| Compound | Symmetry | Case | Method | Remark | Result |
|---|---|---|---|---|---|
| La2O2Se | P63/mmc | temperature: 300 | ML-r2SCAN+rVV10 | - | average lattice thermal conductivity κ_L at 300 K without isotope scattering (Boltzmann transport equation, r2SCAN) 10 W/m-K |
| cubic LiZnSb | - | at 300 K | ML-r²SCAN | - | monoisotopic lattice thermal conductivity 7 W/m-K |
| amorphous Sn74In26 oxide | - | - | ML-r2SCAN+rVV10 | a learned potential made the glass | elastic modulus (E) 124 GPa |
| single-layer α-In2Se3 (octahedral indium down) in contact with niobium carbide (100) | - | - | ML-r2SCAN+rVV10 with HSE06 band edges | this method failed a lab check | n-type Schottky barrier -0.5 eV |
| Sr4BAuO4F2 | Cm | - | ML-r²SCAN | without LO-TO splitting | highest-frequency Γ mode without LO–TO splitting 1268 cm^-1 |
| amorphous Ti71Si29 oxide | - | - | ML-r2SCAN+rVV10 | a learned potential made the glass | elastic modulus (E) 93 GPa |
| lanthanum-magnesium-silicon glass (20 at.% La, 14 at.% Mg and 66 at.% Si, density 2.330 g/cm³) | - | - | ML-r2SCAN+rVV10 | a learned potential made the glass | elastic modulus (E) 82 GPa |
| R-3c TeO3(10-11) on Pnma Sr2Sn(001) | - | - | ML-r2SCAN+rVV10 with HSE06 band edges | - | valence band discontinuity ΔE_v (positive if higher in TeO3) -3.3 eV |
| GaAl/amorphous silica gate stack | - | - | ML-r²SCAN | a learned potential made the glass; this method failed a lab check | metal gate effective work function 4.1 eV |
| Ra2CuAmO6 | I4/mmm | - | ML-r²SCAN | - | electronic contribution to the dielectric constant 7.3 |
| crystalline TaWN2/amorphous alumina gate stack | - | - | ML-r²SCAN | a learned potential made the glass | work of separation with slabs frozen at the interface geometry 1.2 J/m^2 |
| silicon(111)/yttrium monoselenide interface, with Ba segregation | - | - | ML-r²SCAN | - | areal energy density of the interface 0.1 J/m^2 |